Learned estimates of DFT results for known or invented materials (not calculations)

Q: What does ML-DFT-r2SCAN give for GaV2Sr2 in Immm, No. 71?
A: The predicted E_g is 0.00 eV.

Task: estimate the ML-r2SCAN+D3 result for a-AsSeS (atomic ratio As:Se:S = 38:54:8) (remark: a learned potential made the glass).
Answer: predicted electronic band gap ignoring tail states 1.71 eV

Task: estimate the ML-DFT-r2SCAN result for K2PdF6 in P-3m1.
Answer: hole effective mass 7.3 m_e

Task: estimate the ML-DD-RSH-CAM result for Cr_{Ga} in AlGaO3 in Pna21, No. 33 (remark: further charges may be stable).
Answer: transition level ε(+/0) measured from the VBM 2.86 eV

Task: estimate the ML-r2SCAN+rVV10 with HSE06 band edges result for Fd-3m Si(100) on F-43m InAs(110).
Answer: hole barrier from the film into the substrate 0.16 eV

Task: estimate the ML-r2SCAN+rVV10 result for amorphous Y35Ta32Hf28La5 oxide (remark: a learned potential made the glass).
Answer: formation energy per atom (E_form) -3.58 eV atom⁻¹

Q: What does ML-DFT-r2SCAN give for a (110) slab of WMnRb2N4 in I-4, No. 82?
A: The surface energy per unit area is 0.69 J m-2.

Task: estimate the ML-DFT-r2SCAN result for a (011) slab of Zr4YN5 in Immm, No. 71.
Answer: surface energy per unit area 1.90 J m-2

Q: What does ML-DFT-r2SCAN give for the (102) surface of Hf2MoIn in P4/mmm?
A: The surface energy per unit area is 1.96 J m-2.

Q: What does ML-DFT-r2SCAN give for HfPrSbO6 in P312, No. 149?
A: The hole effective mass is 4.7 m_e.

Q: What does ML-DFT-r2SCAN give for an amorphous SiO2/HfO2 stack with an oxide layer whose cations are 50% scandium and 50% lanthanum (remark: a learned potential made the glass; this method failed a lab check; the HfO2 is largely crystalline)?
A: The V_t shift is -0.414 V.

Q: What does ML-DFT-r2SCAN give for Ca16Ag8As32Ir3Pd21 in P-42m?
A: The E_form is -0.71 eV atom⁻¹.

Q: What does ML-DFT-r2SCAN give for the pentatungsten trisilicide/silicon(001) interface, with interfacial Bi?
A: The areal energy density of the interface is 1.62 J m-2.

Task: estimate the ML-r2SCAN+rVV10 result for AuZnY7C7N14O5 in P-1, No. 2.
Answer: K_0 106 GPa

Task: estimate the ML-DFT-r2SCAN result for the (100) surface of Mn2CoIr9 in P4/mmm.
Answer: work function Φ 4.83 eV

Task: estimate the ML-r2SCAN with HSE06 band edges result for O on As's site in RhAs2 in P21/c (remark: further charges may be stable).
Answer: transition level ε(+/0) measured from the VBM 0.32 eV

Task: estimate the ML-DFT-PBEsol result for the (100) surface of Nb2NiAs in P21/m.
Answer: work function Φ 4.42 eV

Q: What does ML-r2SCAN with HSE06 band edges give for Mn_{Al} in BaAlBO3F2 in P-62c, No. 190 (optimal growth conditions for forming the defect) (remark: further charges may be stable)?
A: The formation energy with the Fermi level at midgap is 0.33 eV.

Q: What does ML-DFT-PBEsol give for Bi2SrO4 in Pnma, No. 62?
A: The K_0 is 52 GPa.

Q: What does ML-DFT-r2SCAN give for a dilute Si solute in Cu in Im-3m?
A: The solution enthalpy referenced to the pure solute element is -0.16 eV.

Task: estimate the ML-DFT-r2SCAN result for a (21-30) slab of CaTe in P63mc, No. 186.
Answer: surface energy per unit area 0.36 J m-2

Q: What does ML-r2SCAN+rVV10 give for In3ZnSr2P6 in P-62m, No. 189 (remark: without LO-TO splitting)?
A: The top zone-centre optical mode is 368 cm-1.

Task: estimate the ML-r2SCAN+rVV10 with HSE06 band edges result for a potassium trisulfide (110)/rhombohedral gallium oxide (0001) junction.
Answer: hole barrier from the film into the substrate 2.35 eV

Task: estimate the ML-r2SCAN+rVV10 result for indium phosphide (110) deposited on lanthanum oxysulfide (0001) (remark: this method failed a lab check).
Answer: work of separation per unit area 0.70 J m-2